Machine-learning estimates for materials that may not exist (not first-principles results)

HfNi5Al4 (space group P4/mmm, tetragonal)
functional: ML-DFT-r2SCAN
interband part of Im ε(ω) at a photon energy of 2 eV: 9.1

Y3SnS2 (space group C2/c, monoclinic)
functional: ML-r²SCAN+rVV10
magnetization M: 0.000 Bohr magnetons per atom

SrCa3Ti4O12 (space group Pm, monoclinic)
functional: ML-DFT-r2SCAN
estimated minimum direct band gap: 2.73 eV

InAlSO6 (space group P-31c, trigonal)
functional: ML-DFT-r2SCAN
electron Fröhlich parameter αe: 1.68

BaSb6O4(PO4)4 (space group P-1, triclinic)
functional: ML-DFT-r2SCAN
equivalent Debye temperature for the first phonon frequency moment: 808 K

Cu2(OH)3Cl (space group P21/c)
functional: ML-r²SCAN shifted to the HSE06 gap
long-wavelength Δn: 0.066

CaScGe (space group I4/mmm, tetragonal)
functional: ML-DFT-r2SCAN
interband part of Im ε(ω) at a photon energy of 2 eV: 16.7

Mg2Au3Al (space group Cmmm, orthorhombic)
functional: ML-DFT-r2SCAN
interband part of Im ε(ω) at a photon energy of 1 eV: 37.5